Learned estimates of DFT results for known or invented materials (not first-principles results)

We ran ML-r²SCAN+rVV10 on amorphous Sb13In24Se60S3 (remark: a learned potential made the glass) and found that its average bond distance is 2.672 angstrom.
When Gd4Sc8Co2Si9Ni (Pmm2) is calculated with ML-r2SCAN meta-GGA, the g(EF) is 0.436 per eV per atom.
When TiV15 (Pm-3m, no. 221) is calculated with ML-r2SCAN meta-GGA, the longitudinal elastic wave velocity (vl) is 5.71 km s⁻¹.
We ran ML-r2SCAN meta-GGA on Ca3Os2Ag4 (C2/m, no. 12) and found that its unscreened Drude plasma energy is 3.08 eV.
We ran ML-r²SCAN+U shifted to the HSE06 gap on V3O5Cl (P2/m) and found that its birefringence value (Δn) at λ = 589 nm is 0.64.
When CsNa2PdF5 (P4/mbm, no. 127) is calculated with ML-r²SCAN + spin-orbit coupling, the valence-band linear Rashba/Dresselhaus spin-splitting coefficient is 0.0000 eV Å.
When SrAg2PbCl6 (R-3) is calculated with ML-r²SCAN+rVV10, the frequency of the highest phonon mode is 244 1/cm.
We ran ML-r2SCAN meta-GGA on Y4Co3Si (Pmm2, no. 25) and found that its reflectance (λ = 550 nm) is 53.7 %.